Surrogate-model predictions

| Formula | Functional | Remark | Work of separation (WoS) [J/m^2] |
|---|---|---|---|
| chrome carbide (001) (Pnma) on nickel subsulfide (101̄1) (R32) | ML-r²SCAN+rVV10 | - | 3.3 |
| Ag₂BaGeS₄(001) (I4̄2m) on copper gallium oxide (011̄2) (R3̄m) | ML-r²SCAN+rVV10 | - | 0.6 |
| I4/mmm TiGa3(001) on Cmc21 BaMgF4(010) | ML-r²SCAN+rVV10 | this method failed a lab check: work of separation | 0.5 |
| palladium diarsenide (111) (Pa3̄) on cadmium sulfide (0001)B (P6₃mc) | ML-r²SCAN+rVV10 | this method failed a lab check: work of separation | 1.3 |
| indium bismuthide (102) (P4/nmm) on dinickel germanide (001) (Pnma) | ML-r²SCAN+rVV10 | - | 2.4 |
| P63/mmc Pt2B(0001) on Pm-3m TmAu(111) | ML-r²SCAN+rVV10 | - | 3.6 |
| indium phosphide (110) (F4̄3m) on zinc selenide (110) (F4̄3m) | ML-r²SCAN+rVV10 | - | 1.4 |
| nickel disilicide (110) (Fm3̄m) on strontium cyanamide (011̄2) (R3̄m) | ML-r²SCAN+rVV10 | this method failed a lab check: work of separation | 0.8 |
| Ag₂ZnSiO₄(010) (Pc) on magnesium germanium arsenide (110) (I4̄2d) | ML-r²SCAN+rVV10 | - | 1.1 |
| Pnma IrSi(101) on P63/mmc MnTe(10-10) | ML-r²SCAN+rVV10 | this method failed a lab check: work of separation | 1.2 |
| I4/mmm In(110) on P63mc ZnO(10-10) | ML-r²SCAN+rVV10 | this method failed a lab check: work of separation | 1.1 |
| SrMg(100) (Pm3̄m) on Mn₅Ge₃(101̄0) (P6₃/mcm) | ML-r²SCAN+rVV10 | - | 2 |